Estimated by a model fitted to DFT

1. P63/mmc tungsten diboride (0001) on P63/mmc vanadium aluminum carbide (0001): ML-r²SCAN+rVV10 W_sep 6.6 J/m^2